Predictions of a model fitted to DFT for known or invented materials:

[ML-HSE06] Bi3B3Sb2As2O15 (No. 14): estimated band gap = 4.1 eV